Estimates, from a fitted model

For each compound: ML-estimated Debye temperature θ_D [K]; ML-estimated bulk modulus K [GPa]; ML-estimated atomic volume Ω [Å³]; ML-estimated thermal conductivity κ [W/mK]; ML-estimated melting point [K]
Ce10Ge8O3, 270 85 23.3 1.62 2000
Y4Ga12Rh, 350 88 18.57 20.0 1300
DyP3S6, 250 30.7 22.1 1.39 920
Hf3TiGe4Mo3Pt2, 330 195 16.41 2.52 2000
Yb2Mn3Ru9P7, 360 192 14.07 5.1 1700
Al0.76Zr0.24Ru, 450 207 14.34 39.8 2200
C0.9Ir0.1, 650 163 9.40 45.7 1800
MgTaCo2Sn2, 330 131 17.45 3.80 1400
Cs0.98K0.02O1.87, 140 18.2 24.8 0.96 720
CaGdVO4, 480 141 12.32 3.35 2200
SmGeIr, 280 135 19.25 5.5 1900
Sb3Os, 270 110 23.7 6.0 1400
Eu0.84Yb1.16CdS4, 230 69 24.1 2.01 1600
Zr3Eu2Si4, 330 90 21.1 5.7 2000
CaRu2As2, 310 82 17.82 21.3 1700
CuTe3.9Ir2S0.1, 160 83 23.1 3.42 1200
GdMgCu4, 280 91 15.88 28.8 1200
Ba5Si3S12, 240 38.9 26.0 1.16 1600
GdNi2B2N, 460 187 10.88 22.5 1900
HfInSi2, 360 112 17.83 34.9 1500
K0.25CsBi7.25Pb3.5Se15, 160 37.9 29.6 0.59 1100
CrOI, 240 30.2 20.4 5.8 1400
CaIr2Si2, 340 152 16.50 38.1 2200
CuRh2Se2, 260 120 16.60 5.2 1200
Ce3InC0.8593O0.0747N0.025, 210 59 26.5 1.44 1500
RbTa3Zn9, 260 85 17.82 15.4 1300
CBr3, 130 8.5 28.8 1.53 270
InBMo [#63], 420 177 13.94 27.1 1700
Ba2CuO3 [Immm], 330 95 17.10 2.01 1800
PtFS3, 200 24.9 19.63 4.80 710
Ba5Ga4Sb6, 190 34.9 33.6 1.20 1300
MnVAgPbO7, 300 84 13.01 1.42 1100